The (001) facet of CuRh₄Ni₇ intermetallic (space group P1̄) was studied in ML-r2SCAN, where its adsorption energy of O by r2SCAN equals 0.16 eV.